Estimates for ideal, clean interfaces

P63/mmc Hf(0001) on P63/mmc Pt2Si3(0001) | estimated r²SCAN+rVV10 | ideal work of separation (W_sep) 3.89 J m⁻²
body-centered tetragonal In(001)/orthorhombic MgSiN2(100) interface | estimated r²SCAN+rVV10 (remark: this method failed a lab check: work of separation) | ideal work of separation (W_sep) 1.13 J m⁻²
rhombohedral GeSb2Te4(0001)/α-Li3N(10-10) interface | estimated r²SCAN+rVV10 | ideal work of separation (W_sep) 0.62 J m⁻²
rhombohedral Ga2O3(0001)/cubic BaF2(111) interface | estimated r²SCAN+rVV10 | ideal work of separation (W_sep) 0.86 J m⁻²
monoclinic Pd7Se2(001)/cubic MgAl2O4(110) interface | estimated r²SCAN+rVV10 (remark: this method failed a lab check: work of separation) | ideal work of separation (W_sep) 1.12 J m⁻²
rhombohedral PdCoO2(0001)/tetragonal Cu2CdGeSe4(001) interface | estimated r²SCAN+rVV10 (remark: this method failed a lab check: work of separation) | ideal work of separation (W_sep) 2.14 J m⁻²
P6/mmm YbSi2(11-20) on Pbcn W2C(111) | estimated r²SCAN+rVV10 | ideal work of separation (W_sep) 3.2 J m⁻²
P63/mmc NbSe2(0001) on Pm-3m HoTl(111) | estimated r²SCAN+rVV10 | ideal work of separation (W_sep) 1.9 J m⁻²
cubic LaNi2(100)/tetragonal Zr2Ni(101) interface | estimated r²SCAN+rVV10 | ideal work of separation (W_sep) 3.22 J m⁻²
P63/mcm Ti5Si3(10-10) on R-3 MgTiO3(10-14) | estimated r²SCAN+rVV10 (remark: this method failed a lab check: work of separation) | ideal work of separation (W_sep) 2.73 J m⁻²
Pbca ZnAs(010) on P-3m1 Sm2O2S(01-11) | estimated r²SCAN+rVV10 | ideal work of separation (W_sep) 0.65 J m⁻²
orthorhombic CaBr2(010)/monoclinic HgCdO2(100) interface | estimated r²SCAN+rVV10 | ideal work of separation (W_sep) 0.88 J m⁻²